- non-crystalline silicon aluminum scandium oxynitride (Si0.62Al0.24Sc0.14O1.626N0.122): an ML model of a learned potential density ρ 2.57 g/cm³